Compound  Symmetry  Theory  Remark  Minimum lattice thermal conductivity [W/mK]
Co2RuGaN  P4/mmm  ML-r²SCAN  probably metallic, and in good metals electrons carry most of the heat  1.54
Hg3VO4  P21/c, monoclinic  ML-r²SCAN  -  0.465
ErZn2Cu6Rh10  Imm2, orthorhombic  ML-r²SCAN  probably metallic, and in good metals electrons carry most of the heat  0.99
K2PdSi5S12  P4/mbm, tetragonal  ML-r²SCAN  -  0.456
CaMg24In2Pd6Au11  P21/m, monoclinic  ML-r²SCAN  probably metallic, and in good metals electrons carry most of the heat  0.628
Ca3BeTe4  R3, rhombohedral  ML-r2SCAN+rVV10  -  0.386
Y7TcB7Rh21  P3  ML-r²SCAN  probably metallic, and in good metals electrons carry most of the heat  1.06
VAg  Pnma, orthorhombic  ML-r²SCAN  probably metallic, and in good metals electrons carry most of the heat  0.757
Ti5Si3 (pentatitanium trisilicide)  P2/m, monoclinic  ML-r²SCAN  probably metallic, and in good metals electrons carry most of the heat  1.56
Ca8La4GaTe9Au2  P4/mmm  ML-r²SCAN  probably metallic, and in good metals electrons carry most of the heat  0.456
Y3Mg2Sc2Ga8Cu3  C2/m, monoclinic  ML-r²SCAN  probably metallic, and in good metals electrons carry most of the heat  0.90
LaScMnTiO6  Pc, monoclinic  ML-r2SCAN+U  -  1.52
ScZr2Zn  P6/mmm  ML-r²SCAN  probably metallic, and in good metals electrons carry most of the heat  0.771
Y3Sc6InNi12Au2  Cmmm, orthorhombic  ML-r²SCAN  probably metallic, and in good metals electrons carry most of the heat  0.84
Bi8Rh8O27  R3m, rhombohedral  ML-r²SCAN  probably metallic, and in good metals electrons carry most of the heat  1.11
Hg4MgRh3O12  P-4m2, tetragonal  ML-r²SCAN  probably metallic, and in good metals electrons carry most of the heat  1.04
Ca2MgSbAs  Pc, monoclinic  ML-r2SCAN+rVV10  -  0.644
V4ZrC4  I4/m, tetragonal  ML-r²SCAN  probably metallic, and in good metals electrons carry most of the heat  2.22
Sc6Co2Cu3Pd2Rh5  Amm2, orthorhombic  ML-r²SCAN  probably metallic, and in good metals electrons carry most of the heat  0.96
CeCrP2N6  C2/c, monoclinic  ML-r²SCAN  -  1.81
YRhZn3  P21/m  ML-r²SCAN  probably metallic, and in good metals electrons carry most of the heat  0.686
Ti5Pt2AuC4  P-3m1  ML-r²SCAN  probably metallic, and in good metals electrons carry most of the heat  1.28
Ca7CoIrRuO12  P4/mmm  ML-r2SCAN+U  probably metallic, and in good metals electrons carry most of the heat  1.46
Zr4ZnGaC2  P-6m2  ML-r²SCAN  probably metallic, and in good metals electrons carry most of the heat  1.03